Rough figures, taken from calculations and perturbed at random.

At the approximate HSE06 with spin–orbit coupling level, the conduction band step from In0.1875Ga0.8125Sb to InAs for In0.1875Ga0.8125Sb/InAs on InAs(001) is about -1.1 eV.
The approximate HSE06 with spin–orbit coupling result for the conduction band step from ZnS0.1875Se0.4375Te0.375 to ZnSe of ZnS0.1875Se0.4375Te0.375/ZnSe on GaAs(001) is -0.34 eV.
This section concerns the Sr0.5Ba0.5TiO3/Ag0.5K0.5NbO3 heterojunction on SrTiO3(001) (remark: this method failed a lab check: barrier for electrons), whose conduction band step from Ba0.5Sr0.5TiO3 to K0.5Ag0.5NbO3 in approximate dielectric-dependent hybrid with spin–orbit coupling is -0.36 eV.
With the approximate HSE06 with spin–orbit coupling functional, the conduction band step from Al0.6875Ga0.3125Sb to Al0.5625Ga0.4375Sb for the Ga0.3125Al0.6875Sb/Ga0.4375Al0.5625Sb heterojunction on Al0.25Ga0.75Sb(001) works out to about -0.3 eV.
In the approximate HSE06 with spin–orbit coupling description of CdSe0.1875Te0.8125/InSb on InSb(110) (remark: this method failed a lab check: barrier for electrons), the conduction band step from CdSe0.1875Te0.8125 to InSb is -0.09 eV.
Within approximate HSE06 with spin–orbit coupling, the conduction band step from ZnS0.0625Te0.9375 to Zn0.75Mg0.25Te for ZnS0.0625Te0.9375/Zn0.75Mg0.25Te on GaSb(001) comes to about 0.20 eV.
